Approximate values: calculated results with some random noise added.

If you need the E_seg (relative to bulk GaAs) for the Be-on-Ga or Be-on-In substitutional defect at the interface of In0.25Ga0.75As on (001) GaAs (0.78 x 10^14 cm^-2), approximate DFT-r2SCAN gives -0.03 eV.
When Bi in place of Ge or Si at the interface of Ge on Si(111) (1.95×10¹⁴ per cm²) is treated with approximate DFT-r2SCAN, the energy change on moving the impurity from bulk germanium to the interface is -0.17 eV.
System: B in place of Ge or Si at the interface of Ge on Si0.25Ge0.75(001) (1.59×10¹⁴ per cm²) (remark: the alloy is an ordered stand-in); functional: approximate DFT-HSE06; E_seg (relative to bulk Si0.25Ge0.75): about -0.1 eV.
According to approximate DFT-r2SCAN, the E_seg (relative to bulk GaN) for oxygen substituted for nitrogen at the interface of In0.25Ga0.75N grown on GaN(0001) (0.95 x 10^14 cm^-2) equals about -0.45 eV.
According to approximate DFT-HSE06, the E_seg (relative to bulk GaAs) for carbon substituted for arsenic at the interface of Al0.25Ga0.75As grown on GaAs(001) (1.56 x 10^14 cm^-2) equals about -0.15 eV.
The energy change on moving the impurity from bulk germanium to the interface that approximate DFT-r2SCAN assigns to interstitial O at the Ge/Si(110) interface (0.8 x 10^14 cm^-2) is about -1.5 eV.
Approximate DFT-r2SCAN puts the E_seg (relative to bulk InP) for In0.5Ga0.5As on InP(001) with Cu incorporated interstitially at the interface (0.72 x 10^14 cm^-2) at -0.04 eV.
The E_seg (relative to bulk GaAs) that approximate DFT-r2SCAN assigns to bismuth substituted for arsenic at the interface of AlAs grown on GaAs(001) (0.78 x 10^14 cm^-2) is 0.0 eV.
We consider a substitutional Se impurity (Ge or Si site) at the Ge-on-Si(111) interface (1.95 x 10^14 cm^-2), for which the approximate DFT-r2SCAN energy change on moving the impurity from bulk silicon to the interface is -0.01 eV.
If you need the E_seg (relative to bulk GaN) for phosphorus substituted for nitrogen at the interface of Al0.25Ga0.75N grown on GaN(0001) (2.85 x 10^14 cm^-2), approximate DFT-HSE06 gives about 0.04 eV.
In approximate DFT-r2SCAN, the energy change on moving the impurity from bulk germanium to the interface associated with interstitial Cu at the Si0.5Ge0.5/Ge(001) interface (0.78 x 10^14 cm^-2) (remark: another sort of site lies lower; the alloy is an ordered stand-in) is about -0.4 eV.
Modelling In0.5Al0.5P on In0.5Ga0.5P(001) with F incorporated interstitially at the interface (1.55 x 10^14 cm^-2) with approximate DFT-r2SCAN, one finds that the E_seg (relative to bulk In0.5Al0.5P) is -0.1 eV.
For the E_seg (relative to bulk In0.5Al0.5As) of Fe in place of Al, Ga or In at the interface of In0.5Al0.5As on In0.5Ga0.5As(001) (1.44×10¹⁴ per cm²), approximate DFT-r2SCAN yields -0.03 eV.
Our approximate DFT-HSE06 estimate of the E_seg (relative to bulk In0.5Ga0.5As) for Cd replacing Al, Ga or In at the interface of In0.5Al0.5As grown on (001) In0.5Ga0.5As (1.44 x 10^14 cm^-2) is 0.05 eV.
